Calculated results with some random noise added

{"compound": "zinc-blende InP", "system": "nearest-neighbor pair of a P atom occupying an In site and a Cd_In substitution", "method": "approximate HSE06", "0/-1 ionization level above the VBM [eV]": 1.45}
{"compound": "bixbyite In2O3", "space_group": "Ia-3", "system": "first-neighbour pair formed by Mg substituting for In and the Ti_In substitutional defect", "method": "approximate HSE06", "thermodynamic charge transition level (+1/0) from the valence band [eV]": 0.62}
{"compound": "monoclinic ZrO2", "space_group": "P21/c", "system": "Y atom occupying a Zr site paired with a missing O atom", "method": "approximate HSE06", "location of ε(+1/0) above the valence band edge [eV]": 3.94}
{"compound": "YOF", "space_group": "R-3m", "system": "migration of interstitial gallium, rhombohedral, charge +1", "method": "approximate HSE06", "diffusion barrier (within the (0 0 1) plane) [eV]": 1.64}
{"compound": "LiTaO3", "space_group": "R3c", "system": "Au migration by the interstitial mechanism, rhombohedral, charge +3", "method": "approximate HSE06", "diffusion barrier (in all three dimensions) [eV]": 1.9}
{"compound": "HfZrO4", "space_group": "Pc", "system": "Al in place of one Hf atom paired with Al replacing a Zr atom, an ordered alloy", "method": "approximate HSE06", "pair binding energy at total charge -2 [eV]": 0.14}
{"compound": "β-Si3N4", "system": "complex of B replacing a Si atom and P replacing a Si atom", "method": "approximate HSE06", "transition level above valence band (+1/0) [eV]": 0.2}
{"compound": "quartz-type GeO2", "system": "substitutional F on the O site in the first coordination shell of a vacancy left by a missing Ge atom", "method": "approximate HSE06", "remark": "F_O–v_Ge can rearrange into a lower defect; v_Ge can rearrange into a lower defect", "binding energy in the neutral charge state [eV]": 4.41}
{"compound": "Ge", "space_group": "Fd-3m", "system": "C_Ge bound to a nearest-neighbour Ge vacancy with charge -2, diamond-cubic", "method": "approximate r2SCAN", "activation energy for migration (in all three dimensions) [eV]": 2.43}
{"compound": "Y2O3", "space_group": "Ia-3", "system": "migration of interstitial ruthenium, bixbyite, charge +1, unpaired electrons: 1", "method": "approximate HSE06", "remark": "If the spin changes on the way, to 3 unpaired electrons, the barrier in r2SCAN could be as low as 2.10 eV; If the spin changes on the way, to 3 unpaired electrons, the barrier in HSE06 could be as low as 2.14 eV", "migration barrier (in all three dimensions) [eV]": 2.81}
{"compound": "Pt", "system": "substitutional Ru on the Pt sublattice diffusing with a Pt vacancy, fcc", "method": "approximate r2SCAN", "remark": "The final single points moved r2SCAN's barrier by -0.27 eV, so it depends on the k-points, or on which electronic state a run finds", "activation energy for migration (in all three dimensions) [eV]": 2.64}
{"compound": "diamond cubic Si", "space_group": "Fd-3m", "system": "Te_Si-C_i pair", "method": "approximate HSE06", "remark": "the host may rearrange around Te_Si–C_i(0)", "binding energy evaluated at the conduction band's bottom [eV]": 1.61}
{"compound": "2H-WS2", "space_group": "P63/mmc", "system": "substitutional niobium on the tungsten sublattice beside chlorine in place of one sulfur atom", "method": "approximate HSE06", "binding energy (attraction positive) for Cl_S(+1) + Nb_W(-1) → Cl_S–Nb_W(0) [eV]": 0.88}
{"compound": "3C-SiC", "space_group": "F-43m", "system": "Al replacing a Si atom next to a H interstitial", "method": "approximate HSE06", "binding energy (positive if they attract) (Al_Si(-1) + H_i(+1) → Al_Si–H_i(0)) [eV]": 1.4}
{"compound": "2H-MoS2", "space_group": "P63/mmc", "system": "O on the S sublattice as a nearest neighbour of substitutional Re on the Mo site", "method": "approximate HSE06", "location of ε(+1/0) above the valence band edge [eV]": 0.98}
{"compound": "monoclinic HfO2", "system": "F atom at an interstitial site beside Sr in place of one Hf atom", "method": "approximate HSE06", "remark": "Sr_Hf–F_i(0) can rearrange into a lower defect; the host may rearrange around Sr_Hf–F_i(0); Sr_Hf–F_i(-1) can rearrange into a lower defect; the host may rearrange around Sr_Hf–F_i(-1); Sr_Hf–F_i can rearrange into a lower defect", "transition level for 0/-1 relative to the VBM [eV]": 0.83}
{"compound": "BAs", "space_group": "F-43m", "system": "P in interstitial configuration, q = -1, zinc-blende", "method": "approximate HSE06", "migration barrier (in all three dimensions) [eV]": 1.72}
{"compound": "zinc-blende AlAs", "system": "interstitial H atom and the V_As defect side by side", "method": "approximate HSE06", "ε(0/-1) above the valence band maximum [eV]": 1.93}
{"compound": "beta-Ga2O3", "space_group": "C2/m", "system": "C_O-C_O pair", "method": "approximate HSE06", "-1/-2 charge-state transition energy above the VBM [eV]": 3}
{"compound": "Ag", "space_group": "Fm-3m", "system": "Re migration by the vacancy mechanism, fcc, on Ag's site, paired with a vacancy of Ag", "method": "approximate r2SCAN", "remark": "The lowest form has the vacancy as far from the guest as the definition allows, so they may repel, and be kept together only by the definition", "kinetic barrier to long-range diffusion (in all three dimensions) [eV]": 0.99}
{"compound": "wurtzite AlN", "system": "Be substituting for Al in the first coordination shell of the Al vacancy", "method": "approximate HSE06", "remark": "Be_Al–v_Al can rearrange into a lower defect; v_Al can rearrange into a lower defect", "binding energy of the pair in charge state 0 [eV]": 0.99}
{"compound": "rhombohedral LaAlO3", "system": "N on O's site next to interstitial H", "method": "approximate HSE06", "stabilization energy of the pair in N_O(-1) + H_i(+1) → N_O–H_i(0) [eV]": 1.99}
{"compound": "α-Al2O3", "space_group": "R-3c", "system": "complex of substitutional Hf on the Al sublattice and a vacancy on the O site", "method": "approximate HSE06", "transition level above valence band (+2/+1) [eV]": 3.52}
{"compound": "ZnTe", "space_group": "F-43m", "system": "silicon migration by the interstitial mechanism, zinc-blende, charge 0", "method": "approximate HSE06", "rate-limiting migration barrier (in all three dimensions) [eV]": 0.8}
{"compound": "cubic BN", "system": "C on B's site next to interstitial H", "method": "approximate HSE06", "binding energy for all-neutral constituents [eV]": 4.09}
{"compound": "C-type Sc2O3", "system": "nearest-neighbour configuration of a vacant O site and substitutional N on the O site", "method": "approximate HSE06", "remark": "N_O–v_O(+6) may not be converged", "reaction energy gain for N_O(+4) + v_O(+2) → N_O–v_O(+6) [eV]": -1.32}
{"compound": "InGaZnO4", "space_group": "P2/m", "system": "complex of Ga on the Zn site and a Zn atom occupying a Ga site, an ordered alloy", "method": "approximate HSE06", "complex binding energy with E_F at mid-gap [eV]": 0.54}
{"compound": "α-quartz SiO2", "system": "Hf on Si's site next to interstitial Na", "method": "approximate HSE06", "binding energy (Fermi level at mid-gap) [eV]": 0.08}
{"compound": "zinc-blende GaAs", "system": "substitutional Be on the Ga site and the Si-on-Ga substitution on neighbouring sites", "method": "approximate HSE06", "binding energy when E_F lies at the conduction band's bottom [eV]": 0.29}
{"compound": "CaF2", "space_group": "Fm-3m", "system": "Li hopping via vacancies, fluorite-type, on Ca's site, paired with a vacancy of Ca, charge -3", "method": "approximate r2SCAN", "remark": "The guest and the vacancy have formal charges of one sign, so they may repel, and be kept together only by the definition", "long-range migration barrier (in all three dimensions) [eV]": 1.45}
{"compound": "bulk 2H-WSe2", "system": "Zr on interstitial sites in charge state +2, unpaired electrons: 2", "method": "approximate r2SCAN", "remark": "r2SCAN's barrier changed by -0.15 eV from the smaller supercell to the larger, so it may not be converged in the cell's size", "migration enthalpy (within the (0 0 1) plane) [eV]": 1.36}
{"compound": "hafnon (HfSiO4)", "system": "substitutional F on the O site immediately neighbouring substitutional Ti on the Hf site", "method": "approximate HSE06", "association energy for F_O(0) + Ti_Hf(-1) → F_O–Ti_Hf(-1) [eV]": 1.41}